Properties predicted by machine learning for known or invented materials (not calculations)

Ni(111)/AlF₃(01−12) was studied in ML-r2SCAN+rVV10 with HSE06 band edges, where its electron Schottky barrier equals 2.17 eV.
Within ML-r2SCAN+rVV10 with HSE06 band edges, Ru(0001)/AlPO₄(10−12) is found to have an electron Schottky barrier of 2.88 eV.